Estimates from a network trained on simulations for materials that may not exist (not calculations)

We ran ML-r2SCAN meta-GGA on largely disordered Ag<sub>3</sub>W deposited on a-ZrO<sub>2</sub>, with 4.5 O/nm² at the interface (remark: a learned potential made the glass; this method failed a lab check) and found that its EWF is 4.74 eV.